Approximate values from a learned model for known or invented materials (not first-principles results)

[ML-DFT-r2SCAN] Gd₄N₄OZn (space group I4/m): effective hole mass = 0.80 m₀
[ML-DFT-r2SCAN] MgCdIn6GeSeO8 (space group P3): effective hole mass = 2.43 m₀
[ML-r2SCAN+rVV10] Fr₂GdI₆Na (space group Fm3̄m): effective hole mass = 1.28 m₀
[ML-r2SCAN+U] BiCaS₆TiY (space group R3): effective hole mass = 1.18 m₀
[ML-r2SCAN+rVV10] AsCsNa₂O₄ (space group I4̄2m): effective hole mass = 6.5 m₀
[ML-r2SCAN+rVV10] Cl₄HgSc (space group P1̄): effective hole mass = 3.14 m₀
[ML-DFT-r2SCAN] Be₃Cs₄O₅ (space group C2/c): effective hole mass = 12.3 m₀
[ML-DFT-r2SCAN] CsF₆Rb₂Rh (space group Fm3̄m): effective hole mass = 34 m₀